Surrogate-model predictions for possibly hypothetical materials (not first-principles results)

| Compound | Space group | System | Theory | Result |
|---|---|---|---|---|
| Ti2ZnCuPt4 | No. 156 | (10-11) facet | ML-RPBE | ΔE_N (RPBE) -0.48 eV |
| Pr2Sn8Pt3Au | No. 55 | (201) facet | ML-RPBE | ΔE_H (RPBE) 0.01 eV |